Estimated by a model fitted to DFT

| Compound | System | Theory | Remark | Result |
|---|---|---|---|---|
| bixbyite Sc2O3 | complex of Si at a site normally held by Sc and a single Cl interstitial at nearest-neighbour separation | ML-HSE06 | shallow levels aren't counted | distance of the +3/+2 level below the conduction band 5.46 eV |
| polar orthorhombic HfO2 | P_Hf-H_i complex | ML-HSE06 | - | binding energy (positive if they attract) (P_Hf(-3) + H_i(-1) → P_Hf–H_i(-4)) 0.73 eV |